Surrogate-model predictions

According to ML-predicted r2SCAN+rVV10, Sr(001) on Ti2N(110) (anti-rutile structure) (remark: this method has passed no lab check, and failed one on pairs that react) has an interfacial work of separation of 1.54 J m-2.
According to ML-predicted r2SCAN+rVV10, Ni (100) [Fm-3m] covered by In (001) [I4/mmm] has an interfacial work of separation of 2.8 J m-2.